Crystal & Space group & Theory & Result \\
\hline
SrLuAgS3 & No. 15 & ML-r²SCAN & r2SCAN high-frequency relative permittivity 5.96 \\
MgFe2O4 & No. 60 & ML-r²SCAN0 & high-frequency relative permittivity 4.61 \\